Estimates only: a machine-learned model predicted what each named method would give, and no value below is a calculation or measurement. Some random noise has been added.

If you need the interface segregation energy for one S atom in an interstitial position at the interface that Si(100) forms with TiSe (relaxed from COD 1538229) (remark: an idealized interface), ML-r2SCAN meta-GGA gives -4.9 eV.
In ML-r2SCAN meta-GGA, the dopant segregation energy (positive if the dopant prefers the semiconductor interior to every interface site) associated with the Ni interstitial in the interfacial region of Nb₃Ge/Si(111) (remark: an idealized interface) is about -2.0 eV.
Turning to an interstitial Ru atom placed at the Ir₂Si-on-Si(111) interface (remark: an idealized interface), the ML-r2SCAN meta-GGA interface segregation energy (referenced to the dopant inside the semiconductor, negative if the best interface site attracts it) amounts to -2.03 eV.
The segregation energy (final minus initial energy as the dopant leaves the semiconductor interior for the best interface site) for an extra Fe atom between lattice sites at the interface of Si(111) with an overlayer of HfIr₃ (relaxed from COD 1522740) (remark: an idealized interface), according to ML-r2SCAN meta-GGA, is about -2.38 eV.
In the ML-r2SCAN meta-GGA description of interstitial H at the plane of contact between RhSi (FeSi type) and Ge(100) (remark: an idealized interface), the segregation energy per atom (most stable interface position minus a position inside the semiconductor) is about -1.3 eV.
For an extra Ta atom between lattice sites sitting between the YSn₃ film and the SiGe(100) surface (remark: an idealized interface), the ML-r2SCAN meta-GGA interface segregation energy (lowest-energy interface site minus semiconductor bulk site) is -2.30 eV.
Within ML-r2SCAN meta-GGA, the segregation energy per dopant atom for the Ru_i defect at the boundary between Si(100) and a film of Ti₂Cu₃ (relaxed from COD 1525232) (remark: an idealized interface) comes to -2.8 eV.
For reference, the ML-r2SCAN meta-GGA bulk-to-interface transfer energy (dopant energy at the best interface site minus that in the semiconductor) for N on a host lattice site at an interface site in the amorphous Sc₀.₉Al₀.₁O₁.₅/Si(100) stack (remark: an idealized interface; a learned potential made the glass) is -1.2 eV.
Note on an extra Ag atom between lattice sites located at the Si(111)/Cr₃Ga boundary (remark: an idealized interface): dopant segregation energy (positive if the dopant prefers the semiconductor interior to every interface site) with ML-r2SCAN meta-GGA is -0.8 eV.
ML-r2SCAN meta-GGA puts the dopant segregation energy for an extra Pt atom between lattice sites at the Ni₃Ge/Ge(110) interface (remark: an idealized interface) at -2.54 eV.
Checked the ML-r2SCAN meta-GGA best-site segregation energy for B on a host lattice site where Ta₂Ni meets Si(100) (remark: an idealized interface) and got -0.8 eV.
With ML-r2SCAN meta-GGA, the segregation energy (minimum dopant energy over interface sites minus its energy within the semiconductor) for Hf₂Au on SiGe(110) with the B_i defect at the interface (remark: an idealized interface) is -4.28 eV.
